{"compound": "tetragonal ErSCl", "space_group": "No. 82", "system": "at 300 kelvin", "method": "ML-r²SCAN+rVV10", "lattice thermal diffusivity [mm²/s]": 0.99}
{"compound": "CuRhS2", "space_group": "P21/m", "method": "ML-DFT (r2SCAN)", "predicted least direct gap with spin-orbit coupling [eV]": 1.06}
{"compound": "Y11MoPd2Se3", "space_group": "R3m", "method": "ML-DFT (r2SCAN)", "magnetisation [T]": 0.030}
{"compound": "Ca2NbPd3Sb4", "space_group": "P-4m2", "method": "ML-DFT (r2SCAN)", "highest plasma frequency [eV]": 3.87}